# Learned estimates of DFT results for possibly hypothetical materials (not first-principles results)

TaPd2 on Cd2SeTe(001) by ML-r2SCAN => interface energy 0.77 J/m²